- Cs2NaAsO4 in Cmc2_1, evaluated at temperature T = 300 K: ML-DFT (r2SCAN) phonon thermal conductivity parallel to c 0.90 W m⁻¹ K⁻¹
- Rb2HTeI in R3m, evaluated at temperature T = 300 K: ML-r2SCAN+rVV10 four-phonon percentage of the total scattering rate of heat-carrying phonons 21.4
- YLaBi in P4/nmm: ML-r2SCAN+rVV10 real part of the dielectric constant at a wavelength of 633 nm 4.6
- La3Al2InCu6S12 in P-1: ML-DFT (r2SCAN) mass per unit volume 4.60 g/cm3
- HfCo8SiW9 in I4/mmm: ML-DFT (r2SCAN) average speed of sound 3.18 km/s
- Sr2MgMoO6 (strontium magnesium molybdate) in I4/mmm, evaluated at temperature T = 300 K: ML-DFT (r2SCAN) median lifetime of the phonons responsible for heat conduction 1.24 ps
- Ti2Mn2V4CuN3 in P4/mmm: ML-DFT (r2SCAN) visible light transmittance of a 10 nm film 21.2 %
- Al0.75In0.25Sb/zinc telluride heterojunction on InSb(110): ML-HSE06+SOC estimated bandgap of ZnTe 0.69 eV